| Formula | Symmetry | Case | Method | Remark | Result |
|---|---|---|---|---|---|
| Mo (110) in contact with BaO-terminated BaZrO3 (001) | - | - | ML-r²SCAN+rVV10 with HSE06 band edges | - | electron barrier 1.01 eV |
| TcCu16B15S32 | P-4, #81 | neutral S vacancy (V(S)), S-rich | ML-r2SCAN | - | formation energy 2.64 eV |
| Re (0001) contact to monolayer PdSe2 | - | - | ML-r²SCAN+rVV10 with HSE06 band edges | this method failed a lab check | electron barrier 1.14 eV |
| Ba2Li8SbAs3 | P-3 | - | ML-r²SCAN+rVV10 | - | hole mass 0.54 m_e |
| Co2Y5Te(2 1 1) slab | I4/mcm, #140 | - | ML-r2SCAN | - | work function 3.00 eV |
| Ba impurity in Au at T = 450 K | - | - | ML-r2SCAN | - | free energy of segregation to grain boundaries -1.69 eV |
| diamond (001) with a Mg2Cu overlayer | - | - | ML-r²SCAN with HSE06 band edges | this method failed a lab check | electron barrier 4.53 eV |
| amorphous Hf68Ti32 oxide | - | - | ML-r²SCAN+rVV10 | a learned potential made the glass | density 7.86 g/cm³ |
| junction between β-(AlxGa1−x)2O3 (x = 0.75) and β-Al0.25In0.25Ga1.5O3, (−201) orientation, at the in-plane lattice constant of β-Al1.25In0.5Ga0.25O3 | - | - | an ML model of a dielectric-dependent hybrid + spin-orbit coupling | this method failed a lab check | hole barrier from the first layer into the second -0.45 eV |
| IrFeGa(0 0 1) slab | P2_1/m, #11 | - | ML-r2SCAN | - | work function 4.49 eV |
| Ba2HfO4 | I4/mmm | (100) surface, from the bulk band edges | ML-HSE06 | - | ionization potential 4.93 eV |
| Ag2PtO3 | Cm | (001) surface | ML-r²SCAN+U | - | ionization potential 5.12 eV |
| Ga2AsSb (001) with a CuZn overlayer | - | - | ML-r2SCAN | - | interface energy 0.89 J/m² |
| CoPdF6 | R-3 | - | ML-r²SCAN+U and HSE06 | - | static dielectric constant 5.80 |
| In0.5Ga0.5Sb/InAs0.6875P0.3125 on In0.625Al0.375As(001) | - | - | ML-HSE06 + spin-orbit coupling | this method failed a lab check | hole barrier from the first layer into the second 1.02 eV |
| cubic PbS (110) on an orthorhombic CsPbBr3 (010) substrate | - | - | ML-r²SCAN+rVV10 | this method failed a lab check | work of separation 0.53 J/m² |
| Fe2ZnGeN4 | R-3m, #166 | - | ML-HSE06 | - | predicted band gap 1.77 eV |
| AlPd3Sr2 | R-3m, #166 | - | ML-r2SCAN | - | bulk modulus 77 GPa |
| β-BiKS2(0001) slab | - | - | ML-r²SCAN+rVV10 | - | surface energy 0.53 J/m² |
| CuRhCa2N(2 0 1) slab | P4/mmm, #123 | - | ML-RPBE | - | adsorption energy of S by RPBE -2.29 eV |
| a-Al80La15Zr5 | - | - | ML-r2SCAN | a learned potential made the glass | density 4.15 g/cm³ |
| Be3Ca2Li8Ba4Si4N14 | Pm, #6 | - | ML-r2SCAN | - | electronic permittivity by r2SCAN 4.91 |
| 4H-SiC (000-1) with an YCu5 overlayer | - | - | ML-r²SCAN with HSE06 band edges | this method failed a lab check | electron barrier 1.94 eV |
| Fe2Al2Lu3YO12 | P-1, #2 | - | ML-r²SCAN+U | without LO-TO splitting | highest zone-center phonon frequency 722 cm⁻¹ |
| GaInPd6Sr2 | C2/m, #12 | - | ML-r2SCAN | - | predicted band gap 0.00 eV |
| SnMgP2(1 0 0) slab | Pna2_1, #33 | - | ML-r2SCAN | - | surface energy 0.74 J/m² |
| Sr3CoO3N3 | P6_3/m, #176 | Sr interstitial migration, ion charge: 2, path: the easiest | ML-r²SCAN on a learned potential's paths | - | migration barrier 0.84 eV |
| TaN (10-10) [P-6m2]/tetragonal Cu2ZnGeSe4 (103) Schottky contact, fit 2 | - | - | ML-r²SCAN+rVV10 with HSE06 band edges | this method failed a lab check | electron barrier 0.33 eV |
| AuYSe2(1 2 1) slab | Ima2, #46 | from the bulk band edges | ML-r²SCAN+rVV10 | - | ionization potential 5.38 eV |
| Cd4In3Ni2Ag3O12 | Cm | at 300 K | ML-r²SCAN+rVV10 | - | isotopically pure lattice thermal conductivity 4.3 W/(m K) |
| Ga5ZnY | Cm, #8 | - | ML-r2SCAN | - | shear modulus 29.6 GPa |
| Ag (110) contact to monolayer ZrSe3 | - | - | ML-r²SCAN+rVV10 with HSE06 band edges | this method failed a lab check | electron barrier 0.32 eV |